Machine-learning estimates, not calculations

| Formula | Functional | Remark | Work of separation W_sep [J/m²] |
|---|---|---|---|
| I-42d CuAlTe2(001) on C2/m BaBiO3(010) | ML-estimated r²SCAN+rVV10 | - | 0.9 |
| ZrPtGe(001) (Pnma)/YCuS2(001) (Pnma) stack | ML-estimated r²SCAN+rVV10 | this method failed a lab check: work of separation | 1.2 |
| Fm-3m BaS(100) on I4/mmm Sr4As2O(101) | ML-estimated r²SCAN+rVV10 | - | 0.7 |
| Co2AlSi2(11-20) (P-3m1)/W(110) (Im-3m) stack | ML-estimated r²SCAN+rVV10 | - | 4.8 |
| RuSi(110) (P213)/SiGe(110) (F-43m) stack | ML-estimated r²SCAN+rVV10 | - | 2.9 |
| Ni3P(110) (I-4)/ThOSe(001) (P4/nmm) stack | ML-estimated r²SCAN+rVV10 | this method failed a lab check: work of separation | 1 |
| NiS(10-11) (R3m)/Pd2B(010) (Pnnm) stack | ML-estimated r²SCAN+rVV10 | - | 1.7 |
| TiAl3(001) (I4/mmm)/RbSmSe2(10-14) (R-3m) stack | ML-estimated r²SCAN+rVV10 | this method failed a lab check: work of separation | 1.1 |
| InP(100) (F-43m)/ZnSe2(100) (Pa-3) stack | ML-estimated r²SCAN+rVV10 | - | 0.7 |
| TiGa3(112) (I4/mmm)/Ti2AlC(0001) (P63/mmc) stack | ML-estimated r²SCAN+rVV10 | - | 3.9 |
| BaBiO3(111) (C2/m)/InGaSb2(112) (P-4m2) [zincblende (110)] stack | ML-estimated r²SCAN+rVV10 | - | 1.5 |
| Fe4N(110) (Pm-3m)/ZrSi2(001) (Cmcm) stack | ML-estimated r²SCAN+rVV10 | - | 3.3 |
| Ru2Si(001) (Pnma)/TiAl(110) (P4/mmm) stack | ML-estimated r²SCAN+rVV10 | - | 4.1 |
| Y3Ge4(001) (Cmcm)/ZrTe3(001) (P21/m) stack | ML-estimated r²SCAN+rVV10 | - | 1.1 |
| ScPt(111) (Pm-3m)/BaMgF4(010) (Cmc21) stack | ML-estimated r²SCAN+rVV10 | this method failed a lab check: work of separation | 1 |
| CaCd2P2(10-11) (P-3m1)/La2O2Se(01-11) (P-3m1) stack | ML-estimated r²SCAN+rVV10 | - | 1.2 |
| P4/nmm PrOI(001) on F-43m AlAs(100) | ML-estimated r²SCAN+rVV10 | - | 0.4 |
| TiW(110) (Fd-3m) [bcc (110)]/Ir2Si(010) (Pnma) stack | ML-estimated r²SCAN+rVV10 | - | 6 |
| I4/mmm In(110) on I4/mcm W5Si3(100) | ML-estimated r²SCAN+rVV10 | - | 2.2 |
| Ag3Sn(021) (Pmmn)/Ag2BaGeS4(110) (I-42m) stack | ML-estimated r²SCAN+rVV10 | this method failed a lab check: work of separation | 1 |
| Pm-3m PaIr3(110) on Fm-3m Pt(110) | ML-estimated r²SCAN+rVV10 | - | 5.7 |
| Ru(0001) (P63/mmc)/La4Ti3O12(0001) (R-3) stack | ML-estimated r²SCAN+rVV10 | this method failed a lab check: work of separation | 1.5 |
| Ba2PdF6(100) (Cmce)/Ag3PO4(100) (P-43n) stack | ML-estimated r²SCAN+rVV10 | - | 0.9 |
| CaAgAs(0001) (P-62m)/Ac2O3(0001) (P-3m1) stack | ML-estimated r²SCAN+rVV10 | - | 0.7 |
| Ta2C(01−11)–CuPd(110) interface | ML-estimated r²SCAN+rVV10 | this method has passed no lab check, and failed one on pairs that react | 3.8 |
| BaAgSb(10-12) (P63/mmc)/SnO2(100) (P42/mnm) stack | ML-estimated r²SCAN+rVV10 | - | 1.2 |
| BaNb7O9(001) (P4/mmm)/NdSe(100) (Fm-3m) stack | ML-estimated r²SCAN+rVV10 | - | 2 |
| AgAlTe2(110) (I-42d)/WSe2(0001) (P63/mmc) stack | ML-estimated r²SCAN+rVV10 | - | 0.2 |
| ScB12(110) (Fm-3m)/Ti2AlC(0001) (P63/mmc) stack | ML-estimated r²SCAN+rVV10 | - | 5.6 |
| Cmcm Pd3Te2(110) on P4/nmm NaMgAs(101) | ML-estimated r²SCAN+rVV10 | this method failed a lab check: work of separation | 1 |
| V(110) on CdF2(110) (fluorite structure) | ML-estimated r²SCAN+rVV10 | this method failed a lab check: a work of adhesion's change between two substrates | 2.8 |
| P-3m1 PdTe2(0001) on Fddd TiSi2(001) | ML-estimated r²SCAN+rVV10 | - | 1.6 |